Estimates for ideal, clean interfaces

Ag2F (01-11)/YPd3 (100) stack
functional: ML-estimated r2SCAN+rVV10
work of separation: 2.64 J m⁻²

Nb3Au (110)/SrAl4O7 (001) stack
functional: ML-estimated r2SCAN+rVV10
remark: this method failed a lab check: work of separation
work of separation: 2.34 J m⁻²

Fm-3m ScS(100) on P4/nmm LiOH(001)
functional: ML-estimated r2SCAN+rVV10
remark: this method failed a lab check: work of separation
work of separation: 0.26 J m⁻²

P63/mmc Nb2GaC(0001) on P63/mmc MoS2(0001)
functional: ML-estimated r2SCAN+rVV10
remark: this method failed a lab check: work of separation
work of separation: 2.39 J m⁻²

CrB4 (101)/HgF2 (100) stack
functional: ML-estimated r2SCAN+rVV10
remark: this method failed a lab check: work of separation
work of separation: 3.38 J m⁻²

P4/mmm CuAu(101) on P42/mnm CrO2(100)
functional: ML-estimated r2SCAN+rVV10
work of separation: 1.69 J m⁻²

ScF3 (100)/MoSe2 (0001) stack
functional: ML-estimated r2SCAN+rVV10
work of separation: 0.23 J m⁻²

PbClF (001)/Cu2S (101) stack
functional: ML-estimated r2SCAN+rVV10
work of separation: 0.37 J m⁻²